Estimates, from a fitted model

Table. ML-estimated volume per atom [Å³].
Ba4NaNbO7 is 17.12
BiCCuFO4 is 11.84
C2CaO6Zn is 10.60
Ge2K3O7Yb is 15.89
BaLu2O5Zn is 13.46
BrCl9Cs3IMn3 is 30.5
Pr2Si6Zn3 is 18.83
Mn2Al3Si2.94Sn0.06H3O14 is 9.82